Estimated by a model fitted to DFT

| Crystal | Space group | System | Method | Migration barrier [eV] |
|---|---|---|---|---|
| ZnTe | F-43m | W migration by the interstitial mechanism, zinc-blende, charge 0 | ML-estimated r2SCAN meta-GGA | 1.1 |
| Sc2O3 | Ia-3 | interstitial iron (Fe_{i}) diffusion, bixbyite, q=0 | ML-estimated r2SCAN meta-GGA | 0.94 |
| GaSb | F-43m | C migration by the vacancy mechanism, zinc-blende, on Ga's site, paired with a vacancy of Ga, charge -2 | estimated r2SCAN meta-GGA | 2.25 |
| BAs | F-43m | migration of the C_{B}–V_{B} pair, zinc-blende, q=0 | ML-HSE06 hybrid DFT | 3.78 |
| Nb | Im-3m | migration of the Zn_{Nb}–V_{Nb} pair, bcc | ML-estimated r2SCAN meta-GGA | 0.97 |
| CaF2 | Fm-3m | migration of the Ge_{Ca}–V_{Ca} pair, fluorite-type, q=-2 | ML-predicted r2SCAN meta-GGA | 1.7 |
| La2O3 | P-3m1 | Ni migration by the interstitial mechanism, hexagonal, charge +1 | estimated r2SCAN meta-GGA | 0.66 |
| In2O3 | Ia-3 | interstitial silicon (Si_{i}) diffusion, bixbyite, q=+2 | estimated r2SCAN meta-GGA | 1.63 |
| Al2O3 | R-3c | interstitial lutetium (Lu_{i}) diffusion, corundum, q=+3 | ML-predicted HSE06 hybrid DFT | 4.09 |
| HfO2 | P21/c | migration of the Mn_{Hf}–V_{Hf} pair, monoclinic, q=-3 | ML-predicted HSE06 hybrid DFT | 2.97 |
| MgO | Fm-3m | interstitial chromium (Cr_{i}) diffusion, rock-salt, q=+2 | surrogate r2SCAN meta-GGA | 0.73 |
| SiC | F-43m | migration of the Ta_{Si}–V_{Si} pair, 3C, q=-1 | surrogate r2SCAN meta-GGA | 4.37 |